ML-r²SCAN gives YRh8 [P-3m1] an electrical resistivity times electron mean free path (ρ·λ) for transport along the best axis of 6.79 ×10⁻¹⁶ Ω m². ML-r²SCAN gives Hf7ZrIn2Ag2 [P4/mmm] a vt of 2.10 km/s. ML-r²SCAN gives ScTi4Fe3Pt6 [C2/m] a crystal binding energy relative to isolated atoms of 5.86 eV/atom. ML-r²SCAN gives Sc3Co9Sn3Si2 [P3m1] a volume-normalized absorption cross section of a small nanosphere in water (700–1350 nm) of 4.24 μm²/μm³. ML-r²SCAN predicts that SZn4Bi [F-43m] has an absorptance averaged over the solar spectrum in the opaque limit of 34.7 %. ML-HSE06 predicts that a substitutional silicon impurity at the phosphorus site in InGaP2 [R3m] (remark: further charges may be stable) has an Ec − ε(0/−1) of 1.39 eV. ML-r²SCAN predicts that LaZn3As3 [Ama2] has a κL,min of 0.655 W/(m·K). ML-r²SCAN predicts that ScZrYAu [P4mm] has a bare intraband plasma frequency ħω_p of 3.24 eV. ML-r²SCAN gives Rb2Zn(As3)4 [Pca2_1] a hole effective mass along [001] of 1.49 m_0. ML-r²SCAN predicts that YbP [Fm-3m] has an ε″ (interband, 0.5 eV) of 31.1. ML-PBEsol+U gives Li2CuF6 [P21/c] an IIR of the strongest band of 460 km/mol. ML-r2SCAN + SOC predicts that K2PbSnBr6 [P21/c] has a VB spin-splitting coefficient α of 0.0000 eV Å. ML-r2SCAN+rVV10 gives HfTiRe2Br5O8 [Cc] a volume per atom of 20.2 A^3/atom. ML-r2SCAN+U gives Sc2MoO5 [Immm] a largest atom-resolved magnetic moment of 0.97 μ_B. ML-r²SCAN gives WZn2 [Fd-3m] (remark: probably metallic, and in good metals electrons carry most of the heat) a κL,min of 1.12 W/(m·K). ML-r²SCAN gives KCaPO4 [Pna2_1] an IIR of the strongest band of 675 km/mol. ML-r²SCAN predicts that MnCo2Al2 [Cm] has an optical reflectivity R at 650 nm of 50.6 %. ML-r²SCAN predicts that CaLaPd2Mg2 [P-3m1] has a plasmonic FOM (−Re ε/Im ε) at 633 nm of 0.81. ML-r²SCAN predicts that BaLa4Ag5 [P-1] has a resistivity × MFP, worst axis of 26.8 ×10⁻¹⁶ Ω m². ML-r2SCAN+rVV10 and r2SCAN gives CdZn3Te4 [I-42m] a piezoelectric voltage constant g33 maximized over crystal orientation of 3 mV m/N. ML-r²SCAN predicts that CaMg2Ga2Cu12 [Pmc2_1] has a total DOS at the Fermi energy of 0.341 per eV per atom. ML-r²SCAN gives PbB2S4 [P2_1/c] an estimated volumetric deformation potential of the energy gap of 1.35 eV. ML-r2SCAN+rVV10 predicts that amorphous Hf35Sb24S30Se11 (remark: a learned potential made the glass) has an average nearest-neighbor bond length of 2.652 Å. ML-r²SCAN gives Mg2CuAu8 [Immm] a bare intraband plasma frequency ħω_p of 6.37 eV.